Calculated results with some random noise added

Hf0.5Zr0.5O2 in hafnia's polar orthorhombic form, with Hf and Zr in alternate (001) planes, Ga_Hf-Mg_Hf complex by approximate HSE06 (remark: the host may rearrange around Ga_Hf–Mg_Hf(+2); the host may rearrange around Ga_Hf(+1); the host may rearrange around Mg_Hf(+1); a lower state of Mg_Hf(+1) may be missing) → binding energy (positive if they attract) (Fermi level at the host's own trapped hole's level) 0.83 eV
α-Al2O3, C replacing an O atom next to a H interstitial by approximate HSE06 → binding energy (positive if they attract) (C_O(-1) + H_i(+1) → C_O–H_i(0)) 2.79 eV
β-Ga2O3, Be_Ga-H_i pair by approximate HSE06 → binding energy of the neutral pair 4.42 eV
zinc-blende CdTe, substitutional P on the Te site as a nearest neighbour of the Ag_Cd substitutional defect by approximate HSE06 → binding energy associated with Ag_Cd(-1) + P_Te(-1) → Ag_Cd–P_Te(-2) 0.09 eV
C in Fd-3m, phosphorus at a carbon site paired with silicon in place of one carbon atom by approximate HSE06 → binding energy (positive if they attract) (between neutral defects) -2.32 eV
wurtzite GaN, C on Ga's site next to a vacancy of N by approximate HSE06 (remark: C_Ga–v_N can rearrange into a lower defect) → association energy for C_Ga(+1) + v_N(-1) → C_Ga–v_N(0) 1.95 eV
monoclinic ZrO2 in P21/c, complex of substitutional hafnium on the zirconium sublattice and a lanthanum atom occupying a zirconium site by approximate HSE06 (remark: the host may rearrange around La_Zr(+2)) → binding energy with the Fermi level at the host's own trapped hole's level 0.1 eV
bixbyite In2O3, F interstitial as a nearest neighbour of substitutional Ga on the In site by approximate HSE06 (remark: Ga_In–F_i(+2) can rearrange into a lower defect; Ga_In–F_i can rearrange into a lower defect; F_i(+1) can rearrange into a lower defect; F_i can rearrange into a lower defect) → complex binding energy with E_F at the host's own trapped hole's level 0.46 eV
diamond-cubic Ge, single Al atom replacing Ge immediately neighbouring an extra F atom between lattice sites by approximate HSE06 → binding energy in the neutral charge state 1.25 eV
polar orthorhombic HfO2, Mg on Hf's site next to Mg on Hf's site by approximate HSE06 (remark: Mg_Hf–Mg_Hf(-4) may not be converged) → Fermi-level-dependent binding energy at mid-gap -0.35 eV
zinc-blende GaAs, Si occupying one As site and Te occupying one As site side by side by approximate HSE06 → binding energy of the neutral pair 1.12 eV
wurtzite AlN, complex of substitutional Zn on the Al sublattice and an extra, interstitial H atom by approximate HSE06 → binding energy (positive if they attract) (Fermi level at mid-gap) 1.38 eV
α-quartz SiO2, fluorine on the oxygen site paired with substitutional tin on the silicon sublattice by approximate HSE06 (remark: the host may rearrange around F_O(0)) → neutral binding energy 2.19 eV
quartz-type GeO2, substitutional F on the O sublattice next to Si substituting for Ge by approximate HSE06 → neutral complex dissociation energy -0.04 eV
silicon, interstitial Cr beside B in place of one Si atom by approximate HSE06 → E_B (neutral) 1.75 eV
InGaZnO4 in P2/m, V_O defect adjacent to the V_O defect, an ordered alloy by approximate HSE06 → energy gain upon v_O(0) + v_O(0) → v_O–v_O(0) -0.57 eV
CuAu-I ordered InGaAs2 in P-4m2, V_In defect with the Zn-on-Ga substitution as its nearest neighbour, an ordered alloy by approximate HSE06 (remark: Zn_Ga–v_In(0) can rearrange into a lower defect; the host may rearrange around Zn_Ga–v_In(0); v_In can rearrange into a lower defect) → equilibrium binding energy at mid-gap 0.4 eV
4H-SiC, Al substituting for Si paired with a missing Si atom by approximate HSE06 (remark: Al_Si–v_Si(0) can rearrange into a lower defect; Al_Si–v_Si can rearrange into a lower defect; v_Si can rearrange into a lower defect) → binding energy (positive if they attract) (between neutral defects) 0.88 eV
cubic GaSb, Si atom occupying a Sb site paired with a V_Ga vacancy by approximate HSE06 (remark: Si_Sb–v_Ga can rearrange into a lower defect) → binding energy with pair and constituents neutral 0.01 eV
rhombohedral perovskite LaAlO3, Sr occupying one La site and an empty La lattice site on neighbouring sites by approximate HSE06 (remark: Sr_La–v_La(-2) has rearranged away from the named sites; the host may rearrange around Sr_La–v_La(-2)) → reaction energy gain for Sr_La(-1) + v_La(-1) → Sr_La–v_La(-2) 0.13 eV
sinoite (Si2N2O), complex of a vacant O site and a H_i interstitial by approximate HSE06 (remark: v_O–H_i(+3) is lower with its parts further apart) → association energy for v_O(+2) + H_i(+1) → v_O–H_i(+3) -1.78 eV
BN in F-43m, extra H atom between lattice sites immediately neighbouring Si substituting for B by approximate HSE06 → binding energy, neutral complex from neutral partners 3.88 eV
rutile SnO2 in P42/mnm, nearest-neighbor pair of a Zn_Sn substitution and substitutional nitrogen on the oxygen sublattice by approximate HSE06 (remark: N_O–Zn_Sn(+5) may not be converged; N_O(+4) may not be converged; the host may rearrange around N_O(+4)) → binding energy associated with N_O(+4) + Zn_Sn(+1) → N_O–Zn_Sn(+5) 4.85 eV
cubic Sc2O3 in Ia-3, magnesium atom occupying a scandium site next to a vacant scandium site by approximate HSE06 (remark: Mg_Sc–v_Sc(+2) can rearrange into a lower defect; the host may rearrange around Mg_Sc–v_Sc(+2); the host may rearrange around v_Sc(+2); a lower state of v_Sc(+2) may be missing) → energy gain upon Mg_Sc(0) + v_Sc(+2) → Mg_Sc–v_Sc(+2) 0.82 eV